Machine-learning estimates, not calculations

formula & theory & remark & interfacial work of separation [J/m2] \\
\hline
hexagonal YCu5 (0001) on top of hexagonal Hf3Al3C5 (0001) & ML-r2SCAN+rVV10 & - & 3 \\
tetragonal zinc diphosphide (001) on top of tetragonal platinum(II) sulfide (101) & ML-r2SCAN+rVV10 & - & 1.3 \\
monoclinic barium orthotitanate (010) on top of hexagonal aluminum nitride (10-10) & ML-r2SCAN+rVV10 & - & 1.3 \\
FeB-type titanium monoboride (101) on top of rhombohedral magnesium carbonate (10-14) & ML-r2SCAN+rVV10 & this method failed a lab check: work of separation & 1.5 \\
cubic zinc selenide (110) on top of orthorhombic antimony selenide (100) & ML-r2SCAN+rVV10 & - & 0.3 \\
orthorhombic hafnium monosilicide (210) on top of cubic Cu3Au (100) & ML-r2SCAN+rVV10 & - & 3.4 \\
hexagonal molybdenum phosphide (10-10) on top of trigonal Co2AlSi2 (11-20) & ML-r2SCAN+rVV10 & - & 2.6 \\
cubic carbon (111) on top of trigonal GST (0001) & ML-r2SCAN+rVV10 & - & 1.2 \\
TiAl-terminated antiperovskite-type Ti3AlN (111) with a lithium (110) overlayer & ML-r2SCAN+rVV10 & this method has passed no lab check, and failed one on pairs that react & 1.9 \\
orthorhombic disilicon dinitride oxide (100) on top of rhombohedral Sr3P2O8 (01-12) & ML-r2SCAN+rVV10 & - & 2.2 \\
Pm-3m Ni3Si(110) on Fm-3m Au(100) & ML-r2SCAN+rVV10 & - & 3.2 \\
I4/mcm Co2B(211) on P212121 BaGeO3(001) & ML-r2SCAN+rVV10 & this method failed a lab check: work of separation & 0.9 \\
cubic Sc3InN (110) on top of orthorhombic tungsten ditelluride (001) & ML-r2SCAN+rVV10 & - & 1.5 \\
tetragonal Nb3B2 (110) on top of cubic TmMg (110) & ML-r2SCAN+rVV10 & - & 3.6 \\
monoclinic Pd7Se2 (001) on top of cubic sodium chloride (100) & ML-r2SCAN+rVV10 & this method failed a lab check: work of separation & 0.5 \\
Pm-3m ScAl3(110) on P4/nmm LaCuOSe(100) & ML-r2SCAN+rVV10 & this method failed a lab check: work of separation & 1.7 \\
orthorhombic bismuth vanadate (010) on top of rhombohedral rhodium trifluoride (01-12) & ML-r2SCAN+rVV10 & - & 1.5 \\
M'-type gadolinium tantalate (001) on top of monoclinic InGa3N4 (010) [wurtzite (11-20)] & ML-r2SCAN+rVV10 & - & 2.3 \\
Mg-terminated cubic perovskite-type potassium magnesium fluoride (001) with a titanium (0001) overlayer & ML-r2SCAN+rVV10 & this method failed a lab check: a work of adhesion's change between two substrates & 0.8 \\
tetragonal tetrapalladium sulfide (100) on top of tetragonal manganese(II) fluoride (110) & ML-r2SCAN+rVV10 & this method failed a lab check: work of separation & 0.8 \\
P63/mcm Zr5Ge3(10-10) on Pa-3 FeS2(100) & ML-r2SCAN+rVV10 & this method failed a lab check: work of separation & 3 \\
NaCl-type gadolinium antimonide (100) on top of tetragonal tin (101) & ML-r2SCAN+rVV10 & - & 1.1 \\
bcc cesium (110) on top of rhombohedral thallium bismuth telluride (10-14) & ML-r2SCAN+rVV10 & this method failed a lab check: work of separation & 0.8 \\
R-3m KLaO2(10-14) on P42/mnm ZnF2(100) & ML-r2SCAN+rVV10 & - & 0.7 \\
face-centered cubic lead (111) on top of cubic LaRh2 (111) & ML-r2SCAN+rVV10 & - & 2.3 \\
trirutile magnesium antimonate (001) on top of cubic ruthenium monosilicide (100) & ML-r2SCAN+rVV10 & - & 3.6 \\
cubic thorium mononitride (100) on top of CsCl-type HoRh (100) & ML-r2SCAN+rVV10 & - & 3.1 \\
Pm-3m HoHg(100) on Pnnm InS(100) & ML-r2SCAN+rVV10 & this method failed a lab check: work of separation & 2.6 \\
t-HfO2 (100) on top of brownmillerite dicalcium aluminate (010) & ML-r2SCAN+rVV10 & - & 2 \\
C11b TaNi2 (001) on top of tetragonal boron arsenate (100) & ML-r2SCAN+rVV10 & this method failed a lab check: work of separation & 0.9 \\
Cr(110) on NiSi2(111) (fluorite structure) & ML-r2SCAN+rVV10 & this method has passed no lab check, and failed one on pairs that react & 3.5 \\
full-Heusler Co2FeAl (110) on top of cubic barium stannate (100) & ML-r2SCAN+rVV10 & this method failed a lab check: work of separation & 2 \\